Q: What does ML-r²SCAN+SOC give for PbMgCs₄Br₈ (P6₃/m)?
A: The spin-orbit-induced spin splitting in the valence band is 0.00 meV.

Task: estimate the ML-r²SCAN+SOC result for Ba5Sb2O2 (Ima2).
Answer: spin-orbit-induced spin splitting in the valence band 5.26 meV

Task: estimate the ML-r²SCAN+SOC result for SrPb4S5 (C2/m).
Answer: spin-orbit-induced spin splitting in the valence band 0.00 meV

Task: estimate the ML-r²SCAN+SOC result for Fr2Na5O2I3 (P63mc).
Answer: spin-orbit-induced spin splitting in the valence band 0.03 meV

Task: estimate the ML-r²SCAN+SOC result for Ga₁₁TlSr₂O₂₀ (Pna2₁).
Answer: spin-orbit-induced spin splitting in the valence band 0.13 meV

Q: What does ML-r²SCAN+SOC give for Pb₂TiO₇Te₂ClF (P2₁)?
A: The spin-orbit-induced spin splitting in the valence band is 2.48 meV.

Task: estimate the ML-r²SCAN+SOC result for C₉H₁₁BrN₄ (P1̄).
Answer: spin-orbit-induced spin splitting in the valence band 0.00 meV

Task: estimate the ML-r²SCAN+SOC result for InBF₄ (Pnma).
Answer: spin-orbit-induced spin splitting in the valence band 0.00 meV

Q: What does ML-r²SCAN+SOC give for AlInZnS₃Se (P1)?
A: The spin-orbit-induced spin splitting in the valence band is 0.47 meV.

Task: estimate the ML-r²SCAN+SOC result for As₂₈H₂₈Ge₆ (P1̄).
Answer: spin-orbit-induced spin splitting in the valence band 0.00 meV

Q: What does ML-r²SCAN+SOC give for CuBTeS (Cc)?
A: The spin-orbit-induced spin splitting in the valence band is 25.74 meV.

Task: estimate the ML-r²SCAN+SOC result for LiGeVO₅ (Pnma).
Answer: spin-orbit-induced spin splitting in the valence band 0.00 meV